Surrogate-model predictions

compound & space group & case & theory & migration barrier [eV] \\
\hline
zircon-type hafnium silicate & - & interstitial Re diffusion, charge state +1 & estimated r2SCAN meta-GGA & 1.49 \\
corundum alumina & - & interstitial Ru diffusion, charge state 0 & ML-predicted r2SCAN meta-GGA & 2.13 \\
monoclinic hafnium oxide & - & interstitial Cd diffusion, charge state +2 & ML-estimated r2SCAN meta-GGA & 2.58 \\
hexagonal lanthanum oxide & - & interstitial Ta diffusion, charge state +1 & surrogate r2SCAN meta-GGA & 1.54 \\
zinc blende ZnS & - & interstitial Sb diffusion, charge state -1 & ML-HSE06 hybrid DFT & 0.76 \\
ordered ferroelectric Hf0.5Zr0.5O2 & - & interstitial Cu diffusion, charge state +1 & ML-estimated HSE06 hybrid DFT & 1.19 \\
zinc blende cadmium telluride & - & interstitial P diffusion, charge state -1 & ML-r2SCAN meta-GGA & 0.68 \\
fluorite-type nickel disilicide & - & interstitial H diffusion & ML-predicted r2SCAN meta-GGA & 0.45 \\
α-quartz silica & - & interstitial C diffusion, charge state -2 & ML-estimated HSE06 hybrid DFT & 2.1 \\
diamond-cubic germanium & - & interstitial Ta diffusion, charge state +1 & surrogate HSE06 hybrid DFT & 1.6 \\
ZrO2 & P21/c & Ti migration by the interstitial mechanism, monoclinic, charge +3 & surrogate r2SCAN meta-GGA & 2.36 \\
rhombohedral lithium tantalate & - & interstitial Pt diffusion, charge state 0 & ML-r2SCAN meta-GGA & 1.3 \\
InP & F-43m & Ge migration by the interstitial mechanism, zinc-blende, charge +4 & ML-estimated r2SCAN meta-GGA & 1.93 \\
rock salt zirconium nitride & - & V(Zr)-mediated Ba(Zr) diffusion & estimated r2SCAN meta-GGA & 3.8 \\
bulk 2H-tungsten diselenide & - & interstitial Cr diffusion, charge state +1 & ML-r2SCAN meta-GGA & 0.92 \\
Ga2O3 & C2/m & N migration by the interstitial mechanism, β-phase, charge -1 & ML-predicted r2SCAN meta-GGA & 1.31 \\
anatase titanium dioxide & - & V(O)-mediated I(O) diffusion, charge state +3 & ML-estimated r2SCAN meta-GGA & 2.25 \\
tetragonal tin monoxide & - & interstitial Ge diffusion, charge state 0 & ML-r2SCAN meta-GGA & 0.84 \\
TiN & Fm-3m & W migration by the vacancy mechanism, rock-salt, on N's site, paired with a vacancy of N & surrogate r2SCAN meta-GGA & 3.88 \\
zinc blende aluminum arsenide & - & interstitial P diffusion, charge state +1 & ML-predicted r2SCAN meta-GGA & 0.72 \\
CaF2 & Fm-3m & Pt migration by the interstitial mechanism, fluorite-type, charge +1 & surrogate r2SCAN meta-GGA & 1.82 \\
rutile tin dioxide & - & interstitial Si diffusion, charge state +2 & surrogate r2SCAN meta-GGA & 1.28 \\
3C-silicon carbide & - & interstitial O diffusion, charge state -2 & ML-estimated r2SCAN meta-GGA & 2.43 \\
rock salt magnesium oxide & - & V(O)-mediated P(O) diffusion, charge state 0 & ML-predicted HSE06 hybrid DFT & 3.92 \\